Surrogate-model predictions for materials that may not exist (not first-principles results).

crystal & symmetry & theory & result \\
\hline
LiMgInTeO6 & R3, no. 146 & ML-HSE06, on the structure from r²SCAN & ion-clamped dielectric constant from the HSE06 hybrid functional 3.47 \\
magnesium chromium tantalum oxide (Mg2CrTaO6) & P21/c, no. 14 & ML-HSE06 hybrid DFT & clamped-ion dielectric permittivity ε(∞) 4.31 \\
Cs10Am2S9O3 & C2/m, no. 12 & ML-HSE06, on the structure from r²SCAN & clamped-ion dielectric permittivity ε(∞) 3.56 \\
LaIO5 & Cmce, no. 64 & ML-HSE06 hybrid DFT & clamped-ion dielectric permittivity ε(∞) 3.39 \\
Ba12Ta6Se2S25 & R-3m & ML-r2SCAN meta-GGA & clamped-ion permittivity ε∞ computed with the r2SCAN functional 5.57 \\
yttrium manganese chromium oxide (Y3MnCr5O14) & P321, no. 150 & ML-HSE06 hybrid DFT & clamped-ion dielectric permittivity ε(∞) 4.79 \\
Y3CuGeS7 & P63, no. 173 & ML-HSE06 hybrid DFT & clamped-ion dielectric permittivity ε(∞) 6.58 \\
Rb2GeF6 & P-3m1 & ML-r2SCAN meta-GGA & clamped-ion dielectric permittivity ε(∞) 2.07 \\